Estimates, from a fitted model

# ML-estimated melting temperature [K]
Sc₅₇Mn₁₃: 1452
Pr₂Mn₅: 1258
Cs7CeS5: 1114
Ca₄Zr₃Sn₅: 1662
C₀.₉₉B₀.₀₁: 2280
CoI₃: 564
CsPO₃: 981
SrSn₃: 940
GdHg2: 1275
GdSi₂: 1760
Cs8CeO6: 1003
SnF3.6H0.4 (space group I4/mmm): 538
Ti5Mg41: 947
Ga₄HgSb₄S: 943
K₃PrBr₆: 914
LaTbNi₇: 1502